The numbers that follow are not calculations or measurements: all are machine-learned estimates of what the specified method would give. Some random noise has been added.

When a pair of adjacent defects in diamond comprising the Zn_C substitutional defect and Mn substituting for C is treated with ML-HSE06, the binding energy (cost of moving the two defects far apart, all species neutral) is 1.0 eV.
With the ML-r2SCAN+rVV10 functional, the interfacial work of separation (both surfaces relaxed, impurity retained by the one that binds it more strongly) for an overlayer of Mo(110) on TaN-ended ε-Fe2N-type Ta2N(11-21) with 4.9e14 Si atoms per square centimetre at the buried interface (remark: this method has passed no lab check, and failed one on pairs that react) works out to 3.2 J/m2.
For interstitial Ag at the interface that Si(110) forms with Ti (remark: an idealized interface), the ML-r2SCAN segregation energy (best interface site versus semiconductor bulk, negative values favour pile-up) is -2.86 eV.
[ML-r2SCAN] The relaxed interfacial work of separation for NiAl(110) in contact with bixbyite-type Sc2O3(110) across an interface containing 13.2 H atoms per square nanometre (remark: not checked against measurements) is 0.6 J/m2.
The interstitial trapping energy obtained with ML-HSE06 for the defect in silicon made by adding the Hf interstitial to a single Se3V defect (remark: all defects neutral) is 2.0 eV.
The segregation energy for substitutional N on the Si site at an interface site in the Ta2AlC/Si(001) stack (remark: an idealized interface), according to ML-r2SCAN, is -2.6 eV.
For a single S atom replacing O immediately neighbouring Pd occupying one Ti site in tetragonal SrTiO3, the neutral-pair binding energy (positive when the pair is more stable than its separate neutral parts) at the ML-HSE06 level of theory is 1.7 eV.
In the ML-HSE06 description of an interstitial Mn atom bound to the vacancy-centred As2V cluster in Ge, the capture energy (drop in energy on adding one neutral interstitial to the neutral cluster) is 3.64 eV.
According to ML-r2SCAN, the segregation energy (negative when the best interface site is more stable than a site inside the semiconductor) for the amorphous Sn0.6Zn0.4O1.6/Si(001) interface with P substituting for Si (remark: an idealized interface; a learned potential made the glass) equals -1.26 eV.
The ML-r2SCAN+rVV10 interfacial work of separation (both surfaces relaxed, impurity retained by the one that binds it more strongly) for an overlayer of Rh(001) on delafossite-type PtCoO2(01-12) with Mn at a dose of 1.3e15 cm^-2 at the buried interface (remark: this method has passed no lab check, and failed one on pairs that react) is 4.2 J/m².
For Zn(0001)/rutile-type TiO2(110) with 7.8 atoms/nm² of H between film and substrate (remark: this method failed a lab check: a work of adhesion's change between two substrates), ML-r2SCAN+rVV10 gives the work of separation (relaxed, with the impurity staying on whichever surface gives the lower energy) as 0.4 J/m².
Applied to a monovacancy with three Al and one B substituted in its first shell in silicon, ML-HSE06 gives the total binding energy (fully separated minus clustered, neutral charge states throughout) as 3.3 eV.
Here the work of separation after relaxation for the In(101)-on-orthorhombic perovskite-type YAlO3(100) interface carrying 11.4 H atoms per square nanometre (remark: this method failed a lab check: a work of adhesion's change between two substrates) is given by ML-r2SCAN+rVV10 as 0.36 J/m2.
Using ML-HSE06, we find that the neutral complex binding energy for Li occupying one Si site directly beside the Zr_i defect in SiGe is 2.74 eV.
Checked the ML-HSE06 pair binding energy (neutral charge states, negative if unbound) for germanium containing a single N interstitial and Sr occupying one Ge site as nearest neighbours and got 2.0 eV.
For a single B atom replacing Si at the Si(001) face beneath a layer of ScGe (remark: an idealized interface), the ML-r2SCAN segregation energy (minimum dopant energy over interface sites minus its energy within the semiconductor) is -1.1 eV.
